Estimated by a model fitted to DFT

{"compound": "tetragonal ZrO₂", "system": "interstitial platinum (Ptᵢ) diffusion, +2 charge state", "method": "ML-predicted r2SCAN", "migration barrier [eV]": 1.94}
{"compound": "ZnGaInO₄", "space_group": "P2/m", "system": "Nb_In–La_Zn complex, alloy with ordered site occupancy", "method": "ML-predicted HSE06", "binding energy E_b (energy released on pairing) for p-type limit, E_F = E_v [eV]": -0.34}
{"compound": "3C-SiC", "system": "migration of the Bi_Si–v_Si pair, +1 charge state", "method": "ML-predicted HSE06", "migration barrier [eV]": 7.03}
{"compound": "quartz (SiO₂)", "space_group": "P3₂21", "system": "Hᵢ–Cᵢ complex", "method": "surrogate HSE06", "binding energy E_b (energy released on pairing) for Cᵢ⁰ + Hᵢ⁺ -> (Cᵢ–Hᵢ)⁺ [eV]": 1.67}
{"compound": "HfO2", "space_group": "Pca21", "system": "interstitial F next to interstitial Ni", "method": "ML-HSE06", "binding energy E_b (energy released on pairing) for n-type limit, E_F = E_c [eV]": 0.3}
{"compound": "A-type La₂O₃", "system": "Kᵢ–Cl_O complex", "method": "estimated HSE06", "binding energy E_b (energy released on pairing) for neutral defects [eV]": 0.47}
{"compound": "theta-Al₂O₃", "space_group": "C2/m", "system": "Liᵢ–v_O complex", "method": "ML-predicted HSE06", "binding energy E_b (energy released on pairing) for v_O⁰ + Liᵢ⁻ -> (v_O–Liᵢ)⁻ [eV]": 1.33}
{"compound": "cubic Y₂O₃", "space_group": "Ia-3", "system": "Se_O–C_Y complex", "method": "ML-predicted HSE06", "remark": "shallow levels aren't counted", "(5-/4-) defect level above the top of the valence band [eV]": 5.61}